Surrogate-model predictions

[ML-r2SCAN+rVV10] monoclinic BaBiO3(111)/half-Heusler TmNiSb(110) interface: ideal work of separation (W_sep) = 2.87 J m-2